crystal	theory	remark	conduction band offset (CBO, the insulator relative to the semiconductor) [eV]
amorphous Zr0.9Ta0.1O1.49N0.37 on GaN	ML-r2SCAN with hybrid band edges	a learned potential made the glass; this method failed a lab check	0.81
film of a-Tb2O3 on 1L-MoS2	ML-r2SCAN with hybrid band edges	a learned potential made the glass; this method failed a lab check; 4f levels left out	3.25
film of a-Pd0.8In0.2O1.9 on GaN	ML-r2SCAN with hybrid band edges	a learned potential made the glass; this method failed a lab check	-0.09
film of a-Er0.7Si0.3O1.65 on GaN	ML-r2SCAN with hybrid band edges	a learned potential made the glass; this method failed a lab check; 4f levels left out	2.27
film of a-Ca0.6La0.4O1.2 on GaN	ML-r2SCAN with hybrid band edges	a learned potential made the glass; this method failed a lab check	1.33
film of a-Si0.8Hf0.2O1.45N0.36 on Ge	ML-r2SCAN with hybrid band edges	a learned potential made the glass; this method failed a lab check	3.57
film of a-Ga0.6Ca0.4S1.11N0.12 on GaN	ML-r2SCAN with hybrid band edges	a learned potential made the glass; this method failed a lab check	1.19
film of a-SrZnO2 on Si	ML-r2SCAN with hybrid band edges	a learned potential made the glass; this method failed a lab check	0.26
film of a-NbO1.82N0.45 on InGaAs2	ML-r2SCAN with hybrid band edges	a learned potential made the glass; this method failed a lab check	1.15
film of a-Hf0.8Nb0.2O2.1 on 4H-SiC	ML-r2SCAN with hybrid band edges	a learned potential made the glass; this method failed a lab check	0.31
amorphous MgSiO3 on GaN	ML-r2SCAN with hybrid band edges	a learned potential made the glass; this method failed a lab check	3.03
film of a-Ti0.8Hf0.2O2 on 4H-SiC	ML-r2SCAN with hybrid band edges	a learned potential made the glass; this method failed a lab check	-0.30
amorphous Si0.9Hf0.1O2 on GaAs	ML-r2SCAN with hybrid band edges	a learned potential made the glass; this method failed a lab check	3.82
film of a-Tm0.8Nb0.2O1.7 on GaN	ML-r2SCAN with hybrid band edges	a learned potential made the glass; this method failed a lab check; 4f levels left out	1.28
film of a-Hf0.6Be0.4O1.6 on 1L-WS2	ML-r2SCAN with hybrid band edges	a learned potential made the glass; this method failed a lab check	2.30
film of a-Sc0.9Al0.1O1.5 on Si	ML-r2SCAN with hybrid band edges	a learned potential made the glass; this method failed a lab check	1.62
film of a-Fe0.6Be0.4O0.79N0.34 on 4H-SiC	ML-r2SCAN with hybrid band edges	a learned potential made the glass; this method failed a lab check	0.06
film of a-Zn0.8B0.2O1.1 on GaN	ML-r2SCAN with hybrid band edges	a learned potential made the glass; this method failed a lab check	0.25
film of a-ZnO0.61N0.26 on 4H-SiC	ML-r2SCAN with hybrid band edges	a learned potential made the glass; this method failed a lab check	-1.80
film of a-Nb0.7La0.3O1.85 on 4H-SiC	ML-r2SCAN with hybrid band edges	a learned potential made the glass; this method failed a lab check	-0.26
film of a-Ti0.6Sc0.4O1.8 on GaN	ML-r2SCAN with hybrid band edges	a learned potential made the glass; this method failed a lab check	0.90
film of a-Mg2Sc2O5 on GaN	ML-r2SCAN with hybrid band edges	a learned potential made the glass; this method failed a lab check	1.47
amorphous Dy0.6Al0.4O0.91N0.39 on 4H-SiC	ML-r2SCAN with hybrid band edges	a learned potential made the glass; this method failed a lab check; 4f levels left out	0.15
film of a-Y0.9Nb0.1O1.6 on 1L-MoS2	ML-r2SCAN with hybrid band edges	a learned potential made the glass; this method failed a lab check	3.26
film of a-Y2Ti2O7 on 1L-WSe2	ML-r2SCAN with hybrid band edges	a learned potential made the glass; this method failed a lab check	1.26
film of a-Ga0.7Si0.3O0.66N0.66 on 1L-WS2	ML-r2SCAN with hybrid band edges	a learned potential made the glass; this method failed a lab check	0.33
film of a-Hf0.6Si0.4O2 on InSb	ML-r2SCAN with hybrid band edges	a learned potential made the glass; this method failed a lab check	3.85
film of a-Mg0.6Ti0.4O1.4 on 4H-SiC	ML-r2SCAN with hybrid band edges	a learned potential made the glass; this method failed a lab check	-0.03
film of a-Al2Be2O5 on Si	ML-r2SCAN with hybrid band edges	a learned potential made the glass; this method failed a lab check	2.06
film of a-Al0.9Nb0.1O1.6 on 1L-WS2	ML-r2SCAN with hybrid band edges	a learned potential made the glass; this method failed a lab check	1.46
film of a-La0.5Ti0.5O1.5N0.17 on GaN	ML-r2SCAN with hybrid band edges	a learned potential made the glass; this method failed a lab check	1.19
film of a-TiZrO4 on 1L-WSe2	ML-r2SCAN with hybrid band edges	a learned potential made the glass; this method failed a lab check	0.20